Approximate values from a learned model for materials that may not exist (not simulated directly).

- SbON [P21/c]: an ML model of an optimally tuned hybrid with spin-orbit coupling predicted band gap E_g 2.99 eV
- Ti2Mg4Ca3BaSi6N16 [C222_1]: ML-HSE predicted band gap E_g 3.66 eV
- HfAg3Ce3Se8 [R-3m]: ML-HSE predicted band gap E_g 2.24 eV
- RbKH2Cl4 [I422]: ML-evGW0 predicted band gap E_g 9.36 eV